Estimated by a model fitted to DFT

corundum-type Mg4Nb2O9(0001) with a MoSi2-type TaNi2(110) overlayer | ML-predicted r2SCAN+rVV10 (remark: this method failed a lab check: work of separation) | work per unit area to separate the interface into two free surfaces 1.1 J/m^2
Pm-3m TmTl(111) on P212121 BeO2H2(101) | ML-predicted r2SCAN+rVV10 (remark: this method failed a lab check: work of separation) | work per unit area to separate the interface into two free surfaces 1.1 J/m^2
P4/mmm CoPt(001) on P-3m1 Ge2Sb2Te5(0001) | ML-predicted r2SCAN+rVV10 (remark: this method failed a lab check: work of separation) | work per unit area to separate the interface into two free surfaces 1.9 J/m^2
tetragonal Ta3B2(110) with a fcc silver(111) overlayer | ML-predicted r2SCAN+rVV10 | work per unit area to separate the interface into two free surfaces 2.9 J/m^2
zinc-blende zinc telluride (110) with a monoclinic CuAl(11-2) overlayer | ML-predicted r2SCAN+rVV10 (remark: this method failed a lab check: work of separation) | work per unit area to separate the interface into two free surfaces 1 J/m^2
tetragonal zirconium dihydride (112) with a cubic Sr3SnO(100) overlayer | ML-predicted r2SCAN+rVV10 | work per unit area to separate the interface into two free surfaces 1.9 J/m^2
Cmmm BiTi8O7(010) on Fm-3m NbN(100) | ML-predicted r2SCAN+rVV10 | work per unit area to separate the interface into two free surfaces 2.2 J/m^2
hexagonal Ti2AlC(0001) with a rhombohedral LaCuO3(01-12) overlayer | ML-predicted r2SCAN+rVV10 | work per unit area to separate the interface into two free surfaces 8.9 J/m^2
orthorhombic SrCaGe(001) with a tetragonal Rb2HgO2(101) overlayer | ML-predicted r2SCAN+rVV10 | work per unit area to separate the interface into two free surfaces 0.8 J/m^2
monoclinic zirconium trisulfide (001) with an orthorhombic scandium aluminate (100) overlayer | ML-predicted r2SCAN+rVV10 | work per unit area to separate the interface into two free surfaces 0.4 J/m^2
tetragonal ditungsten boride (001) with a tetragonal MnGa(001) overlayer | ML-predicted r2SCAN+rVV10 | work per unit area to separate the interface into two free surfaces 5.4 J/m^2
interface between lanthanum(111) and tantalum monoboride (101) | ML-predicted r2SCAN+rVV10 (remark: this method has passed no lab check, and failed one on pairs that react) | reversible work per unit area to separate the interface into two free surfaces 3 J/m^2
P63/mmc Re(0001) on Fm-3m BaF2(111) | ML-predicted r2SCAN+rVV10 (remark: this method failed a lab check: work of separation) | work per unit area to separate the interface into two free surfaces 0.7 J/m^2
Fm-3m Co2FeAl(100) on F-43m ScAuSn(100) | ML-predicted r2SCAN+rVV10 (remark: this method failed a lab check: work of separation) | work per unit area to separate the interface into two free surfaces 3.2 J/m^2
cubic carbon(111) with a rhombohedral bismuth(0001) overlayer | ML-predicted r2SCAN+rVV10 (remark: this method failed a lab check: work of separation) | work per unit area to separate the interface into two free surfaces 1.8 J/m^2
orthorhombic Pd7Se4(010) with a MoSi2-type TaNi2(112) overlayer | ML-predicted r2SCAN+rVV10 | work per unit area to separate the interface into two free surfaces 4.2 J/m^2